{"formula": "LaYIn2Ag4O8", "sg": "P21", "xc": "ML-r2SCAN", "longitudinal sound speed [km/s]": 4.6}
{"formula": "Sr2Pt2Pb8Au3", "sg": "R3, #146", "xc": "ML-r2SCAN", "longitudinal sound speed [km/s]": 2.6}
{"formula": "HfZr3Cu2", "sg": "P4mm", "xc": "ML-r2SCAN", "longitudinal sound speed [km/s]": 4.7}
{"formula": "Y6Sn5", "sg": "Immm, #71", "xc": "ML-r2SCAN", "longitudinal sound speed [km/s]": 4.3}
{"formula": "MnCuB2Ir2", "sg": "P-3m1", "xc": "ML-r2SCAN", "longitudinal sound speed [km/s]": 5.2}
{"formula": "Cu4TiSe4", "sg": "P3_1, #144", "xc": "ML-r²SCAN+rVV10", "longitudinal sound speed [km/s]": 4.3}
{"formula": "Ho3Ta4Co9Si8", "sg": "Pccm, #49", "xc": "ML-r2SCAN", "longitudinal sound speed [km/s]": 5.9}
{"formula": "Y2CuSe4", "sg": "Fd-3m", "xc": "ML-r²SCAN+rVV10", "longitudinal sound speed [km/s]": 4.1}
{"formula": "ThGe2O6", "sg": "C2/m, #12", "xc": "ML-r2SCAN", "longitudinal sound speed [km/s]": 6.3}
{"formula": "Ti3Ni5P4", "sg": "Pm, #6", "xc": "ML-r2SCAN", "longitudinal sound speed [km/s]": 7.1}
{"formula": "Mn2Zn2SiGeSb6", "sg": "I4mm, #107", "xc": "ML-r2SCAN", "longitudinal sound speed [km/s]": 3.9}
{"formula": "Ba13GaSi5Sb", "sg": "P2_12_12_1, #19", "xc": "ML-r2SCAN", "longitudinal sound speed [km/s]": 3.0}
{"formula": "Rb3K3SnI8", "sg": "R-3m, #166", "xc": "ML-r²SCAN+rVV10", "longitudinal sound speed [km/s]": 2.4}
{"formula": "Fe5(ZrO3)6Cl2", "sg": "P1, #1", "xc": "ML-r²SCAN+U+rVV10", "longitudinal sound speed [km/s]": 6.3}
{"formula": "CaScIrCu", "sg": "Amm2, #38", "xc": "ML-r2SCAN", "longitudinal sound speed [km/s]": 4.1}
{"formula": "AlTi2B", "sg": "Cmcm", "xc": "ML-r2SCAN", "longitudinal sound speed [km/s]": 8.4}